Machine-learning estimates, not calculations

ML-predicted r2SCAN+rVV10 run on Pb(111) on orthorhombic perovskite-structured LaScO3(001) (remark: this method failed a lab check: a work of adhesion's change between two substrates) finished: work of separation = 0.59 J/m²